Estimated by a model fitted to DFT

At the ML-predicted hybrid DFT (HSE06) level, Se on As's site next to Si on As's site in zinc-blende GaAs (F-43m) shows a binding energy (positive if they attract) (Fermi level at mid-gap) of 0.28 eV.

At the ML-hybrid DFT (HSE06) level, the Zn_Ga–Se_N pair in GaN shows a binding energy (positive if they attract) (Se_N(+1) + Zn_Ga(0) → Se_N–Zn_Ga(+1)) of 0.5 eV.

According to estimated hybrid DFT (HSE06), As on N's site next to Si on N's site in beta-Si3N4 (P63/m) has a binding energy (positive if they attract) (As_N(0) + Si_N(+1) → As_N–Si_N(+1)) of 0.97 eV.

According to ML-hybrid DFT (HSE06), the P_Ti–Mg_Ti pair in rutile TiO2 (P4_2/mnm, #136) has a binding energy (positive if they attract) (Mg_Ti(0) + P_Ti(+1) → Mg_Ti–P_Ti(+1)) of 0.51 eV.